These calculated values have been blurred a little, so none is exact

Q: What does approximate DFT-r2SCAN give for diffusion of Mo-site Ga via Mo vacancies in bcc molybdenum?
A: The three-dimensional migration energy is 0.97 eV.

Task: estimate the approximate DFT-r2SCAN result for diffusion of B-site In via B vacancies in zinc-blende boron nitride (triply negative).
Answer: three-dimensional migration energy 3.37 eV

Q: What does approximate DFT-HSE06 give for the Ag_{Zn}-Al_{Zn} associate in wurtzite zinc oxide?
A: The complex binding energy for Ag_{Zn}^0 + Al_{Zn}^+ → (Ag_{Zn}–Al_{Zn})^+ (> 0 is attractive) is 0.73 eV.

Task: estimate the approximate DFT-HSE06 result for the La_{Hf}-Si_{Hf} associate in polar orthorhombic hafnium oxide (space group Pca21) (remark: the host may rearrange around La_Hf–Si_Hf(+1)).
Answer: complex binding energy for La_{Hf}^0 + Si_{Hf}^+ → (La_{Hf}–Si_{Hf})^+ (> 0 is attractive) 0.64 eV

Task: estimate the approximate DFT-HSE06 result for Te on Si's site next to a vacancy of Si in diamond cubic Si (space group Fd-3m) (remark: at or just beyond a band edge in HSE06).
Answer: (2+/+) charge transition level above the VBM 0.15 eV

Q: What does approximate DFT-HSE06 give for the F_{O}-N_{O} associate in zircon-type ZrSiO4?
A: The complex binding energy for F_{O}^+ + N_{O}^0 → (F_{O}–N_{O})^+ (> 0 is attractive) is 0.42 eV.

Task: estimate the approximate DFT-r2SCAN result for interstitial vanadium diffusion in rutile germanium dioxide (doubly positive, unpaired electrons: 3).
Answer: migration barrier height along [0 0 1] 1.65 eV

Task: estimate the approximate DFT-HSE06 result for the O_{N}-S_{N} associate in w-aluminum nitride.
Answer: complex binding energy for neutral pair from neutral constituents (> 0 is attractive) 1.18 eV